The numbers that follow are not calculations or measurements: all are machine-learned estimates of what the specified method would give. Some random noise has been added.

The short answer is that the surrogate HSE complex binding energy (neutral defects, > 0 is attractive) for a complex of a Cu substitutional and a Li substitutional in diamond cubic silicon is 1.7 eV.
The surrogate HSE pair binding energy (isolated defects minus complex) for neutral pair from neutral constituents for interstitial Ag next to interstitial Au in diamond-cubic Ge (Fd-3m) is 1.5 eV.
The segregation energy per dopant atom for one cobalt atom in an interstitial position at the interface between Pd2Ge and SiGe (100) (remark: an idealized interface), according to surrogate r²SCAN, is about -1.95 eV.
Property: segregation energy (minimum dopant energy over interface sites minus its energy within the semiconductor); system: interstitial vanadium at the junction of Mg and SiGe (100) (remark: an idealized interface); surrogate r²SCAN value: about -2.1 eV.
